Machine-learning estimates, not calculations

compound & functional & separation work [J m⁻²] \\
\hline
tetragonal CdAs$_{2}$(100)/tetragonal Ca$_{4}$As$_{2}$O(101) junction & ML-estimated r2SCAN+rVV10 & 1.38 \\